Estimates for ideal, clean interfaces

When the P6₃/mmc Mg(101̄1)/R3m NiS(101̄1) interface is calculated with ML-predicted r2SCAN+rVV10, the work of separation is 1.95 J m⁻².
We ran ML-predicted r2SCAN+rVV10 on Pm-3n Nb3Ge(100) on Fm-3m Th(110) and found that its work of separation is 3.34 J m⁻².
When the Cmcm YGe₃(001)/Pm3̄m KZnF₃(100) interface is calculated with ML-predicted r2SCAN+rVV10 (remark: this method failed a lab check: work of separation), the work of separation is 1.03 J m⁻².
We ran ML-predicted r2SCAN+rVV10 on the Pm3̄m HoTl(100)/Pm3̄m TbZn(100) interface and found that its work of separation is 2.8 J m⁻².
We ran ML-predicted r2SCAN+rVV10 on the P6₃/mmc Re(0001)/Pm3̄m MgAu(111) interface and found that its work of separation is 2.61 J m⁻².
When the Pm3̄n Nb₃Sn(110)/Pm3̄m LaPd₃(111) interface is calculated with ML-predicted r2SCAN+rVV10, the work of separation is 3.24 J m⁻².
We ran ML-predicted r2SCAN+rVV10 on I-42m Cu2CdSnTe4(101) on Immm LiC(101) and found that its work of separation is 0.42 J m⁻².
When the Cmcm ZrSi₂(010)/Fm3̄m PbS(100) interface is calculated with ML-predicted r2SCAN+rVV10 (remark: this method failed a lab check: work of separation), the work of separation is 1.77 J m⁻².
We ran ML-predicted r2SCAN+rVV10 on the Pm3̄m LaPd₃(111)/Fm3̄m Co₂FeAl(111) interface and found that its work of separation is 3.03 J m⁻².
We ran ML-predicted r2SCAN+rVV10 on the R3̄m Bi₂GeTe₄(0001)/R3̄m RbLaO₂(101̄4) interface and found that its work of separation is 0.39 J m⁻².
We ran ML-predicted r2SCAN+rVV10 on the Pm3̄m SrZrO₃(100)/I4/m Ba₂CaWO₆(110) interface and found that its work of separation is 2.68 J m⁻².
We ran ML-predicted r2SCAN+rVV10 on the P4₂/mnm SnO₂(110)/F4̄3m ZrCoBi(110) interface and found that its work of separation is 1.98 J m⁻².
When the P6₃/mmc Ta₂GaC(0001)/Pm3̄m TiTc(110) interface is calculated with ML-predicted r2SCAN+rVV10, the work of separation is 5.63 J m⁻².
We ran ML-predicted r2SCAN+rVV10 on Pd(001) on top of SrVO₃(110) (cubic perovskite type) (remark: this method has passed no lab check, and failed one on pairs that react) and found that its work of separation is 1.39 J m⁻².
When Li(110) on top of B-ended NbB₂(0001) (aluminium diboride type) is calculated with ML-predicted r2SCAN+rVV10 (remark: this method has passed no lab check, and failed one on pairs that react), the work of separation is 3.82 J m⁻².
We ran ML-predicted r2SCAN+rVV10 on the R3̄c TeO₃(0001)/R3̄m RbNdS₂(0001) interface and found that its work of separation is 0.8 J m⁻².
We ran ML-predicted r2SCAN+rVV10 on the Fm3̄m RbI(110)/R3̄m Sb₂Te₃(0001) interface and found that its work of separation is 0.2 J m⁻².
When the P4/mmm CoPt(001)/Pm3̄m SrTiO₃(100) interface is calculated with ML-predicted r2SCAN+rVV10 (remark: this method failed a lab check: work of separation), the work of separation is 2.97 J m⁻².
When Cr(110) on YF3(001) (β-YF3 structure) is calculated with ML-predicted r2SCAN+rVV10 (remark: this method failed a lab check: a work of adhesion's change between two substrates), the work of separation is 0.94 J m⁻².
We ran ML-predicted r2SCAN+rVV10 on Fm-3m Rh2P(110) on P4/mmm MnPt(001) and found that its work of separation is 3.69 J m⁻².
We ran ML-predicted r2SCAN+rVV10 on the I4₁/amd Sn(110)/I4̄2d CuAlTe₂(110) interface (remark: this method failed a lab check: work of separation) and found that its work of separation is 0.69 J m⁻².
When Fm-3m CaF2(111) on R-3m Ba2PCl(0001) is calculated with ML-predicted r2SCAN+rVV10, the work of separation is 0.37 J m⁻².
When I41md NbP(001) on Fm-3m LaN(100) is calculated with ML-predicted r2SCAN+rVV10 (remark: this method failed a lab check: work of separation), the work of separation is 2.26 J m⁻².
When Immm K2PtS2(001) on R-3m NaHF2(01-12) is calculated with ML-predicted r2SCAN+rVV10, the work of separation is 0.25 J m⁻².
We ran ML-predicted r2SCAN+rVV10 on the I4/mmm Rb₂HgO₂(001)/Fm3̄m RbCl(100) interface and found that its work of separation is 0.19 J m⁻².
We ran ML-predicted r2SCAN+rVV10 on the I4/mmm Bi₂O₂Se(101)/P2₁/m PbTi₃O₇(001) interface and found that its work of separation is 1.15 J m⁻².
We ran ML-predicted r2SCAN+rVV10 on the R32 Ni₃Se₂(011̄2)/R3m BaTiO₃(112̄0) interface (remark: this method failed a lab check: work of separation) and found that its work of separation is 0.79 J m⁻².
We ran ML-predicted r2SCAN+rVV10 on C2/m NbTe2(10-1) on P21212 As2SO6(001) (remark: this method failed a lab check: work of separation) and found that its work of separation is 0.2 J m⁻².
When the Pmn2₁ TaIrTe₄(001)/Pm3̄n Nb₃Ge(111) interface is calculated with ML-predicted r2SCAN+rVV10, the work of separation is 1.75 J m⁻².
When F-43m InP(110) on F-43m GaSb(110) is calculated with ML-predicted r2SCAN+rVV10, the work of separation is 1.51 J m⁻².
We ran ML-predicted r2SCAN+rVV10 on the Fd3̄m HfMo₂(111)/Fd3̄m YRh₂(111) interface and found that its work of separation is 5.67 J m⁻².
When P4/mmm PdHg(110) on P-3m1 HfTe2(0001) is calculated with ML-predicted r2SCAN+rVV10, the work of separation is 0.69 J m⁻².